Rough figures, taken from calculations and perturbed at random.

Using approximate HSE06 hybrid DFT, we find that the binding energy E_b (positive = bound) for Fermi energy at the conduction band edge for substitutional Sn neighboring substitutional Ga in diamond-cubic Ge is about -0.10 eV.
The approximate r2SCAN (VASP, relaxed) impurity segregation energy from the bulk for Sb_Si at the a-Ti0.50Si0.50/Si contact (sample 1, plane 3, site 4, neighbours: 1 Ti, 4 Si) is -0.54 eV.
The approximate HSE06 with spin–orbit coupling number for the valence band offset ΔE_v (positive if lower in CdS0.375Te0.625) of the Hg0.625Zn0.375Se0.0625Te0.9375/CdTe0.625S0.375 interface on a (110) CdS0.375Te0.625 substrate is 0.63 eV.
Approximate r2SCAN meta-GGA band offset shift (Ge − Si0.25Ge0.75) for the Ge/Si0.25Ge0.75(001) heterojunction with an interfacial Ge or Si atom replaced by Sn (1.59×10¹⁴ per cm²) (remark: the alloy is an ordered stand-in): 0.00 eV.
With exchange and correlation described by approximate HSE06 with spin–orbit coupling, the valence band offset ΔE_v (positive if lower in In0.1875Al0.8125P) for the GaAs/Al0.8125In0.1875P interface on a (001) GaP0.75Sb0.25 substrate is 0.62 eV.
We report the approximate dielectric-dependent hybrid with spin–orbit coupling valence band offset ΔE_v (positive if lower in β-Al0.25In0.5Ga1.25O3) for the β-Ga1.5In0.5O3/β-Al0.25In0.5Ga1.25O3 interface on a (001) β-Al0.25In0.5Ga1.25O3 substrate (remark: this method failed a lab check: barrier for holes) as about -0.15 eV.
In this work, the metastable (-1/-2) charge transition level above the VBM for a N-for-O substitution neighboring a Ge-for-Zr substitution in m-ZrO2 at the approximate HSE06 hybrid DFT level is about 4.72 eV.
For Sb replacing Ge or Si at the interface between Si0.75Ge0.25 and the Si(110) substrate (1.19×10¹⁴ per cm²) (remark: the alloy is an ordered stand-in), approximate r2SCAN meta-GGA gives the interfacial segregation energy (Si bulk reference) as 0.0 eV.
Within the approximate HSE06 hybrid DFT approximation, the metastable (+1/0) charge transition level below the CBM for the O self-interstitial neighboring the H interstitial in cubic Y2O3 (Ia-3, no. 206) takes the value 3.36 eV.
Evaluating the segregation energy from bulk Si0.75Ge0.25 for Zn replacing Ge or Si at the interface between Si0.75Ge0.25 and the Si(110) substrate (0.6×10¹⁴ per cm²) (remark: the alloy is an ordered stand-in) with approximate r2SCAN meta-GGA gives about 0.01 eV.
As for the lithium interstitial defect at the interface formed by Si0.5Ge0.5 on the (001) face of germanium (1.55×10¹⁴ per cm²) (remark: the alloy is an ordered stand-in), the segregation energy from bulk Si0.5Ge0.5 with approximate r2SCAN meta-GGA comes out at about 0.1 eV.
Question: For the N–vacancy pair moving on the O sublattice in monoclinic ZrO2 (+1 charge state), what is the highest transition state energy for dopant hopping in approximate HSE06 hybrid DFT? Answer: 1.50 eV.
Approximate HSE06 with spin–orbit coupling | C_Si in the film at the a-Ti0.33Si0.67/Si interface (sample 4, site 1, neighbors: 4 Si) | impurity segregation energy from the bulk | 0.6 eV
